Estimates for ideal, clean interfaces

Formula; Functional; Remark; Result
film of rhombohedral InSe(0001) on trigonal Sm₂O₂S(0001); ML-r2SCAN+rVV10; -; work of interfacial separation 0.41 J/m²
film of tetragonal Hf₂Si(101) on rhombohedral PtTe(0001); ML-r2SCAN+rVV10; -; work of interfacial separation 1.81 J/m²
P42/mnm Ti2N(110) on Fm-3m Al(110); ML-r2SCAN+rVV10; -; work of interfacial separation 3.54 J/m²
film of tetragonal GeO₂(110) on orthorhombic FeAs₂(101); ML-r2SCAN+rVV10; -; work of interfacial separation 1.37 J/m²
film of orthorhombic Au₂O₃(110) on orthorhombic LaFeO₃(110); ML-r2SCAN+rVV10; -; work of interfacial separation 1.63 J/m²
film of orthorhombic GdGaO₃(100) on cubic Dy₂O₃(110); ML-r2SCAN+rVV10; -; work of interfacial separation 1.92 J/m²
film of cubic V₃Sb(100) on hexagonal YCo₅(101̄0); ML-r2SCAN+rVV10; -; work of interfacial separation 4.5 J/m²
film of cubic TiC(100) on rhombohedral RbSmS₂(101̄4); ML-r2SCAN+rVV10; this method failed a lab check: work of separation; work of interfacial separation 0.73 J/m²
Tl(0001) on an ilmenite-type MgTiO₃(101̄4) substrate; ML-r2SCAN+rVV10; this method failed a lab check: a work of adhesion's change between two substrates; work of separation (WoS) 0.51 J/m²
film of hexagonal Zn(101̄0) on hexagonal Nb₃S₄(101̄0); ML-r2SCAN+rVV10; -; work of interfacial separation 1.46 J/m²
film of cubic CdS(100) on orthorhombic Sr₃As₄(110); ML-r2SCAN+rVV10; -; work of interfacial separation 0.89 J/m²
film of monoclinic Ba₂ZnO₃(001) on cubic RbAu(100); ML-r2SCAN+rVV10; -; work of interfacial separation 0.71 J/m²
Ru(0001) on a cubic perovskite-type SrMoO₃(110) substrate; ML-r2SCAN+rVV10; this method has passed no lab check, and failed one on pairs that react; work of separation (WoS) 2.3 J/m²
Pm-3m LuMg(111) on Fm-3m TaN(100); ML-r2SCAN+rVV10; -; work of interfacial separation 2.4 J/m²
film of rhombohedral LiPb(011̄2) on cubic NaF(100); ML-r2SCAN+rVV10; this method failed a lab check: work of separation; work of interfacial separation 0.39 J/m²
Pm-3m LaSn3(110) on Pm-3m KMgF3(100); ML-r2SCAN+rVV10; this method failed a lab check: work of separation; work of interfacial separation 0.62 J/m²
film of tetragonal Ta₄N₅(100) on cubic Li(100); ML-r2SCAN+rVV10; -; work of interfacial separation 2.53 J/m²
P63/mcm Mn5Ge3(10-10) on Pm-3n W(110); ML-r2SCAN+rVV10; -; work of interfacial separation 4.39 J/m²
P63/mmc Mg(10-11) on P6/mmm CoSn(20-21); ML-r2SCAN+rVV10; -; work of interfacial separation 1.91 J/m²
film of cubic ZnSe(111)B on cubic AlAs(111)A; ML-r2SCAN+rVV10; -; work of interfacial separation 1.99 J/m²
film of orthorhombic YGe(111) on tetragonal Ti₂N(110); ML-r2SCAN+rVV10; -; work of interfacial separation 2.66 J/m²
film of tetragonal HfO₂(100) on cubic C(100); ML-r2SCAN+rVV10; -; work of interfacial separation 1.37 J/m²
film of cubic Co₂MnAl(100) on hexagonal HfB₂(112̄0); ML-r2SCAN+rVV10; -; work of interfacial separation 4.58 J/m²
film of orthorhombic Sb₂S₃(101) on orthorhombic LiC(011); ML-r2SCAN+rVV10; -; work of interfacial separation 0.34 J/m²
film of cubic NbIr₃(111) on orthorhombic BaSiO₃(001); ML-r2SCAN+rVV10; this method failed a lab check: work of separation; work of interfacial separation 1.32 J/m²
film of cubic PbS(110) on orthorhombic Rh₂S₃(001); ML-r2SCAN+rVV10; -; work of interfacial separation 0.87 J/m²
Pbam Ru5Si3(010) on R-3m NaN3(11-20); ML-r2SCAN+rVV10; this method failed a lab check: work of separation; work of interfacial separation 0.76 J/m²
film of cubic LuIr₂(110) on orthorhombic HfSi₂(010); ML-r2SCAN+rVV10; -; work of interfacial separation 5.02 J/m²
film of orthorhombic HfSi(001) on tetragonal Nb₄O₅(201); ML-r2SCAN+rVV10; -; work of interfacial separation 2.1 J/m²
film of cubic ScAl₃(111) on cubic TiN(100); ML-r2SCAN+rVV10; -; work of interfacial separation 1.64 J/m²
film of cubic NbN(100) on cubic Sc₃InN(110); ML-r2SCAN+rVV10; -; work of interfacial separation 1.94 J/m²
film of cubic PdSb₂(110) on hexagonal Nb₃Te₄(101̄0); ML-r2SCAN+rVV10; -; work of interfacial separation 1.22 J/m²